Note: every value here is a machine-learned estimate of the named method's result; none was calculated or measured. Some random noise has been added.

The interfacial work of separation for the Ti(0001)/NbO(110) (niobium monoxide structure) boundary decorated with F at a dose of 1.4e15 cm^-2 (remark: this method has passed no lab check, and failed one on pairs that react), according to ML-r2SCAN+rVV10, is 1.2 J/m².
Note that the ML-r2SCAN interface segregation energy (lowest-energy interface site minus semiconductor bulk site) for an interface between GdSi2 and Si(110) containing a single Te atom replacing Si (remark: an idealized interface) is about -2.55 eV.
This section concerns the nearest-neighbour configuration of the S-on-Ge substitution and a single Bi atom replacing Ge in SiGe, whose neutral-state binding energy in ML-HSE06 is about 0.5 eV.
In this work, the bulk-to-interface transfer energy (dopant energy at the best interface site minus that in the semiconductor) for Bi occupying one Si site at the VGe2/SiGe(001) interface (remark: an idealized interface) at the ML-r2SCAN level is -1.73 eV.
For the interface between Mg(0001) and Mo2C(111) (ζ-Fe2N structure) containing N impurities at 4.1e14 cm⁻² (remark: this method has passed no lab check, and failed one on pairs that react), ML-r2SCAN+rVV10 gives the relaxed work of adhesion as 2.62 J/m².
